Machine-learning estimates, not calculations

[ML-r2SCAN+rVV10] PtIn2(110) (Fm-3m) deposited on AuSn4(010) (Ccce): work of separation = 1.26 J/m²
[ML-r2SCAN+rVV10] WSe2(0001) (P63/mmc) deposited on AgBr(110) (Fm-3m): work of separation = 0.39 J/m²
[ML-r2SCAN+rVV10] WSe2(0001) (P63/mmc) deposited on CuGaO2(01-12) (R-3m): work of separation = 0.42 J/m²
[ML-r2SCAN+rVV10] TiSi(001) (Pnma) deposited on Ba2ZnAs2(110) (Ibam) (remark: this method failed a lab check: work of separation): work of separation = 1.11 J/m²
[ML-r2SCAN+rVV10] CdGeAs2(110) (I-42d) deposited on SrF2(110) (Fm-3m): work of separation = 0.55 J/m²
[ML-r2SCAN+rVV10] ZnTe(110) (F-43m) deposited on CsS(101) (Immm): work of separation = 0.4 J/m²
[ML-r2SCAN+rVV10] Cr2AlC(0001) (P63/mmc) deposited on Re(10-11) (P63/mmc): work of separation = 6.36 J/m²
[ML-r2SCAN+rVV10] Pm-3m RuAl(110) on P4/nmm LaSF(001) (remark: this method failed a lab check: work of separation): work of separation = 1.74 J/m²
[ML-r2SCAN+rVV10] La(0001) (P63/mmc) deposited on La2O2S(0001) (P-3m1) (remark: this method failed a lab check: work of separation): work of separation = 1.29 J/m²
[ML-r2SCAN+rVV10] VRh3(110) (Pm-3m) deposited on HfO2(010) (Pbca) (remark: this method failed a lab check: work of separation): work of separation = 2.52 J/m²
[ML-r2SCAN+rVV10] NbN(100) (Fm-3m) deposited on Li2AgSb(100) (F-43m) (remark: this method failed a lab check: work of separation): work of separation = 1.05 J/m²
[ML-r2SCAN+rVV10] Fm-3m ZrB12(110) on P-4m2 AlInAs2(100) [zincblende (110)] (remark: this method failed a lab check: work of separation): work of separation = 2 J/m²